- orthorhombic HfNbB4 (space group Immm): ML-DFT (r2SCAN) formation energy from the elements -0.92 eV/atom
- monoclinic La2InN3 (space group C2/c): ML-r²SCANh static dielectric constant κ 41.7